Estimates for ideal, clean interfaces

P-31m Ta2N(10-10) on P63/mmc Ti2AlC(0001) / surrogate r2SCAN+rVV10 / work of separation: 4.2 J/m^2
LaZn5 (10-10) on a LaSn3 (111) substrate / surrogate r2SCAN+rVV10 / work of separation: 1.76 J/m^2
CdF2 (110) on a Ge2ON2 (110) substrate / surrogate r2SCAN+rVV10 / work of separation: 1.43 J/m^2
Pt2Si (101) on a ThP (100) substrate / surrogate r2SCAN+rVV10 / work of separation: 2.29 J/m^2
CaCd2P2 (10-11) on a triclinic HfZrO4 (101) [baddeleyite (-101)] substrate / surrogate r2SCAN+rVV10 / work of separation: 1.06 J/m^2
P63/mcm Nb5N6(0001) on P63/mmc Nb4AlC3(0001) / surrogate r2SCAN+rVV10 / work of separation: 2.25 J/m^2
P63/mmc Pm(0001) on I41/amd CaCrO4(100) / surrogate r2SCAN+rVV10 (remark: this method failed a lab check: work of separation) / work of separation: 2.86 J/m^2
hexagonal La (0001) on a SrCaSi (001) substrate / surrogate r2SCAN+rVV10 (remark: this method failed a lab check: work of separation) / work of separation: 1.28 J/m^2